# Machine-learning estimates for known or invented materials (not simulated directly)

Calculations on AlP/Al0.875Ga0.125As0.625Sb0.375 on GaAs0.375P0.625(001) with ML-HSE06 with spin–orbit coupling (remark: this method failed a lab check) yield a conduction band step from AlP to Al0.875Ga0.125As0.625Sb0.375 of 0.15 eV.
With ML-DFT (r2SCAN), we obtain for V2Nb3 (I4/mmm) a formation energy per atom of 0.03 eV per atom.
With ML-r2SCAN+rVV10, we obtain for C7H9FO3 (P2_12_12_1) a valence-band hole effective mass of 12.1 m0.
With ML-r2SCAN+rVV10, we obtain for RbLiPuS3 (Cmcm) (remark: without LO-TO splitting) a highest phonon wavenumber at q = 0 (without LO–TO splitting) of 399 cm-1.
Calculations on amorphous Y53Ta32Ti15 oxide with ML-DFT (r2SCAN) (remark: a learned potential made the glass) yield an εs of 20.6.
Calculations on NdZr5Sc6Rh9 (Pmmm) with ML-DFT (r2SCAN) yield a Drude plasma frequency of 3.66 eV.
With ML-r2SCAN with HSE06 band edges, we obtain for the point defect V_B in KLi2BN2 (I4/mmm) (remark: further charges may be stable) a charge-state transition level (+/0) referenced to the VBM of 2.37 eV.
With ML-DFT (r2SCAN), we obtain for the (110) surface plane of NbGa2Ge (I-4m2) a work function Φ of 4.25 eV.
Calculations on the point defect H_i in RhSbS3 (Pnma) with ML-DD-RSH-CAM (remark: further charges may be stable) yield a charge-state transition level (+/0) referenced to the VBM of 1.06 eV.
With ML-r2SCAN+rVV10 with HSE06 band edges, we obtain for Pmmn Cu3Al(001) on Fm-3m SnF3(100) (remark: this method failed a lab check) an electron injection barrier of 1.01 eV.
With ML-r2SCAN+rVV10, we obtain for TaZn2Si2H3ICl8 (P-1) a conduction-band effective mass of 6.1 m0.
Calculations on the junction between InAs and Cd0.6875Hg0.3125Se (substrate: GaSb(001)) with ML-HSE06 with spin–orbit coupling (remark: this method failed a lab check) yield a conduction band step from InAs to Hg0.3125Cd0.6875Se of 0.00 eV.
With ML-r2SCAN+rVV10 with HSE06 band edges, we obtain for trigonal Ge2Sb2Te5 (0001) covered by face-centered cubic Pt (110) (remark: this method failed a lab check) an electron injection barrier of 0.19 eV.
With ML-DFT (r2SCAN), we obtain for amorphous Al2O3-P2O5 (27 mol% P2O5, balance Al2O3) (remark: a learned potential made the glass) an εs of 6.50.
Calculations on PbTiO3/BaSn0.5Ti0.5O3 on NdScO3(001) with an ML model of a dielectric-dependent hybrid with spin–orbit coupling (remark: this method failed a lab check) yield a valence band step from BaSn0.5Ti0.5O3 to PbTiO3 of 1.35 eV.
Calculations on the (11-20) surface plane of Mn16Al15Ge2As15S16 (R3m) with ML-DFT (r2SCAN) yield a surface energy of 0.82 J m⁻².